Throughout this document, values are a machine-learned model's estimates of what the named functional would produce, not calculations or measurements. Some random noise has been added.

For one B atom in an interstitial position trapped by the vacancy-dopant cluster SbV in α-Ge, we find the surrogate DFT-HSE06 capture energy (drop in energy on adding one neutral interstitial to the neutral cluster) to be 5.0 eV.
Next is the sulfur-palladium pair (S_i–Pd_i) in Si, where surrogate DFT-HSE06 puts the pairing energy (neutral defects, energy cost of separating the pair) at about 1.0 eV.
The surrogate DFT-HSE06 functional places the pairing energy (neutral defects, positive means attraction) for the Ta-B pair (Ta_{Si}–B_{Si}) in silicon-I at 2.16 eV.
At the surrogate DFT-HSE06 level, the interstitial-to-cluster binding energy for the Hf interstitial trapped by the dopant-decorated vacancy Sn2V in diamond-cubic Ge (remark: all defects neutral) is 2.2 eV.
The surrogate DFT-HSE06 result for the neutral-interstitial binding energy of the complex formed when an extra W atom between lattice sites joins the dopant-decorated vacancy Bi2V in diamond-cubic germanium is 2.08 eV.
This section concerns the vanadium interstitial paired with the C interstitial in zincblende GeSi (modeled as an ordered alloy), whose E_bind for neutral defects (energy cost of separating the pair) in surrogate DFT-HSE06 is 1.75 eV.
At the surrogate DFT-HSE06 level, the binding energy (positive if they attract) (between neutral defects) for the Ta-C pair (Ta_i–C_Ge) in zinc-blende SiGe (No. 216, modeled as an ordered alloy) is 0.3 eV.
[surrogate DFT-HSE06] The binding energy of the complex for neutral pair from neutral constituents (energy cost of separating the pair) for the lanthanum–sodium complex (La_Ge–Na_Si) in zinc-blende SiGe (atomically ordered alloy) is about 2.77 eV.
When a complex of platinum at an interstitial site and hydrogen at an interstitial site in Ge is treated with surrogate DFT-HSE06, the binding energy of the complex for neutral pair from neutral constituents (positive means attraction) is 1.67 eV.
Method: surrogate DFT-HSE06; property: interstitial binding energy (relative to the existing neutral cluster and a distant neutral interstitial, positive if bound); structure: the defect in silicon (Si) made by adding Co at an interstitial site to the vacancy-centred SnV cluster; value: about 3.0 eV.
